Surrogate-model predictions

We ran ML-predicted r2SCAN+rVV10 on an orthorhombic Pd2B(101)/orthorhombic Rh2O3(100) junction (remark: this method failed a lab check: work of separation) and found that its work of separation is 2.6 J/m2.

We ran ML-predicted r2SCAN+rVV10 on Fm-3m NaI(110) on P-43m Cu3VSe4(110) and found that its work of separation is 0.6 J/m2.

We ran ML-predicted r2SCAN+rVV10 on a tetragonal Zr5Te4(100)/antifluorite Ir2P(110) junction and found that its work of separation is 1.7 J/m2.

We ran ML-predicted r2SCAN+rVV10 on a CsCl-type NdZn(100)/hexagonal Zr5Al3C(10-10) junction and found that its work of separation is 2.6 J/m2.